formula & symmetry & case & theory & remark & result \\
\hline
Zr$_{2}$Zn$_{3}$Al & P6$_{3}$/mmc & - & ML-r²SCAN & - & Drude plasma energy ħΩ_p 3.31 eV \\
Al$_{x}$Ga$_{1-x}$N (x = 0.0625)/In$_{0.0625}$Al$_{0.75}$Ga$_{0.1875}$N heterostructure grown on GaN(0001) & - & - & ML-HSE06 + spin-orbit coupling & this method failed a lab check & VBO (Al$_{0.0625}$Ga$_{0.9375}$N − In$_{0.0625}$Al$_{0.75}$Ga$_{0.1875}$N) 0.36 eV \\
Li3Al2PC6 & C2/m & (131) surface & ML-RPBE & - & adsorption energy of atomic nitrogen at the GGA-RPBE level 0.17 eV \\
Ra$_{3}$Ca$_{6}$Ti$_{5}$O$_{19}$ & R$\bar{3}$ & - & ML-HSE & - & predicted energy band gap 4.46 eV \\